Estimated by a model fitted to DFT

Task: estimate the surrogate DFT-HSE06 result for a pair made of sulfur on the oxygen site and calcium on the aluminum site in alpha-Al₂O₃ in No. 167 (remark: shallow levels aren't counted).
Answer: acceptor level (−1/0) below Ec 5.55 eV

Q: What does ML-predicted DFT-HSE06 give for a pair made of tantalum on the zinc site and silver on the zinc site in zinc blende ZnS in No. 216 (remark: shallow levels aren't counted)?
A: The donor level (0/+1) below Ec is 3.11 eV.

Q: What does surrogate DFT-HSE06 give for a pair made of magnesium on the scandium site and germanium on the scandium site in cubic Sc₂O₃ (remark: shallow levels aren't counted)?
A: The transition level (−2/0) below Ec is 1.5 eV.

Task: estimate the ML-DFT-HSE06 result for a pair made of scandium on the silicon site and cadmium on the silicon site in 4H-SiC (remark: shallow levels aren't counted).
Answer: double acceptor level (−2/−1) below Ec 2.09 eV

Task: estimate the ML-DFT-HSE06 result for a pair made of manganese on the silicon site and boron on the germanium site in zinc blende Si₀.₅Ge₀.₅ in No. 216 (an ordered alloy) (remark: shallow levels aren't counted).
Answer: acceptor level (−1/0) below Ec 0.68 eV

Task: estimate the estimated DFT-HSE06 result for a pair made of zirconium on the boron site and niobium on the boron site in BN in No. 216 (remark: shallow levels aren't counted).
Answer: triple donor level (+2/+3) below Ec 3.9 eV

Task: estimate the surrogate DFT-HSE06 result for a pair made of gallium on the oxygen site and arsenic on the zirconium site in baddeleyite (ZrO₂) (remark: shallow levels aren't counted).
Answer: transition level (−5/−4) below Ec 0.05 eV

Q: What does surrogate DFT-HSE06 give for a pair made of phosphorus on the oxygen site and sodium on the gallium site in beta-Ga₂O₃ in No. 12 (remark: shallow levels aren't counted)?
A: The transition level (−1/+1) below Ec is 1.34 eV.

Q: What does surrogate DFT-HSE06 give for a pair made of silicon on the selenium site and chlorine on the selenium site in 2H-WSe₂ (remark: shallow levels aren't counted)?
A: The acceptor level (−1/0) below Ec is 0.79 eV.

Task: estimate the surrogate DFT-HSE06 result for a pair made of a copper interstitial defect and titanium on the hafnium site in m-HfO₂ (remark: shallow levels aren't counted).
Answer: double donor level (+1/+2) below Ec 3.3 eV

Q: What does ML-estimated DFT-HSE06 give for a pair made of zirconium on the zinc site and arsenic on the zinc site in wurtzite ZnO in No. 186 (remark: shallow levels aren't counted)?
A: The triple donor level (+2/+3) below Ec is 0.49 eV.

Q: What does estimated DFT-HSE06 give for C on S's site next to Ge on Mo's site in 2H-MoS2 in P63/mmc (remark: shallow levels aren't counted)?
A: The double acceptor level (−2/−1) below Ec is 0.52 eV.

Q: What does ML-estimated DFT-HSE06 give for a pair made of the nitrogen self-interstitial and molybdenum on the aluminum site in 2H-AlN (remark: shallow levels aren't counted)?
A: The acceptor level (−1/0) below Ec is 1.51 eV.

Q: What does estimated DFT-HSE06 give for a pair made of a beryllium interstitial defect and hafnium on the lanthanum site in rhombohedral perovskite LaAlO₃ (remark: shallow levels aren't counted)?
A: The donor level (0/+1) below Ec is 0.4 eV.

Task: estimate the surrogate DFT-HSE06 result for a pair made of a phosphorus vacancy and a phosphorus vacancy in zinc blende GaP (remark: shallow levels aren't counted).
Answer: triple acceptor level (−3/−2) below Ec 0 eV

Q: What does surrogate DFT-HSE06 give for Al on Sn's site next to Mn on Sn's site in rutile SnO2 in P42/mnm (remark: shallow levels aren't counted)?
A: The acceptor level (−1/0) below Ec is 1.33 eV.

Q: What does estimated DFT-HSE06 give for a pair made of a hydrogen interstitial defect and hafnium on the gallium site in alpha-GaN (remark: shallow levels aren't counted)?
A: The transition level (0/+2) below Ec is 1.1 eV.

Q: What does ML-estimated DFT-HSE06 give for a pair made of rhenium on the hafnium site and carbon on the hafnium site in ordered Hf₀.₅Zr₀.₅O₂ in No. 7 (an ordered alloy) (remark: shallow levels aren't counted)?
A: The transition level (−7/−6) below Ec is 0.02 eV.

Q: What does estimated DFT-HSE06 give for a pair made of a vanadium interstitial defect and a lanthanum vacancy in hexagonal La₂O₃ (remark: shallow levels aren't counted)?
A: The acceptor level (−1/0) below Ec is 1.69 eV.

Task: estimate the ML-estimated DFT-HSE06 result for Ag on Si's site next to Lu on Si's site in alpha-quartz SiO2 in P3221 (remark: shallow levels aren't counted).
Answer: triple acceptor level (−3/−2) below Ec 3.3 eV

Task: estimate the estimated DFT-HSE06 result for a pair made of a hydrogen interstitial defect and zirconium on the beryllium site in wurtzite BeO in No. 186 (remark: shallow levels aren't counted).
Answer: transition level (+1/+3) below Ec 6.53 eV

Q: What does estimated DFT-HSE06 give for a pair made of a potassium interstitial defect and a chromium interstitial defect in diamond cubic Si (remark: shallow levels aren't counted)?
A: The double donor level (+1/+2) below Ec is 0.45 eV.

Task: estimate the ML-DFT-HSE06 result for a pair made of a fluorine interstitial defect and iron on the tin site in α-SnO in No. 129 (remark: shallow levels aren't counted).
Answer: donor level (0/+1) below Ec 0.55 eV

Q: What does surrogate DFT-HSE06 give for Y on Ti's site next to interstitial Co in anatase TiO2 in I41/amd (remark: shallow levels aren't counted)?
A: The triple donor level (+2/+3) below Ec is 2.91 eV.

Q: What does ML-DFT-HSE06 give for a pair made of a hydrogen interstitial defect and silver on the gallium site in InGaZnO₄ in No. 10 (an ordered alloy) (remark: shallow levels aren't counted)?
A: The double donor level (+1/+2) below Ec is 2.96 eV.

Task: estimate the surrogate DFT-HSE06 result for a pair made of a potassium interstitial defect and the carbon self-interstitial in diamond (C) (remark: shallow levels aren't counted).
Answer: acceptor level (−1/0) below Ec 1.72 eV